Estimated by a model fitted to DFT

With surrogate r2SCAN+rVV10, we obtain for InGaO3(0001) covered by Ag(100) (remark: this method failed a lab check: work of separation) a work of separation (WoS) of 0.9 J m-2.
Calculations on NiB(010) covered by Bi(01-12) with surrogate r2SCAN+rVV10 yield a work of separation (WoS) of 1.4 J m-2.
Calculations on Mo3Al2C(110) covered by Mo(110) with surrogate r2SCAN+rVV10 yield a work of separation (WoS) of 4.5 J m-2.
With surrogate r2SCAN+rVV10, we obtain for ZrS(001) covered by Pt(111) a work of separation (WoS) of 3.1 J m-2.